Estimates from a network trained on simulations (not simulated directly)

When the (10-10) hexagonal CaLa4Pb3O13 surface (space group P63) (from the bulk band edges) is calculated with ML-hybrid DFT (HSE06), the IP is 6.56 eV. When Mg-site Li in monoclinic MgZn2Te3 (space group Cc) is calculated with ML-DD-RSH-CAM (remark: further charges may be stable), the acceptor ionization energy (-/0) is 0.15 eV. When WSi2(110)/single-layer MoS2 is calculated with ML-r²SCAN+rVV10, the unrelaxed W_sep is 0.95 J/m². When the (0 0 1) monoclinic GdAcAl4 surface (space group C2/m) is calculated with ML-DFT (r2SCAN), the WF is 2.97 eV. We ran ML-DFT (r2SCAN) on NaBaBi(BO3)2 (space group R-3) and found that its mh* is 3.7 m_0. When Nb/Sr site exchange in rhombohedral SrNbO3 (space group R-3c) (charge: 0) is calculated with ML-DFT (r2SCAN), the energy required to interchange two atoms on nearby lattice sites is 5.48 eV. We ran ML-r²SCAN+rVV10 with HSE06 band edges on Si2N2O(010) (sinoite structure) covered by Cu3Au(111) and found that its n-type SBH is 4.37 eV. When Mg-site Fe in orthorhombic MgGeN2 (space group Pna21) is calculated with ML-hybrid DFT (HSE06) (remark: further charges may be stable), the E(0/+) - E_VBM is 1.92 eV.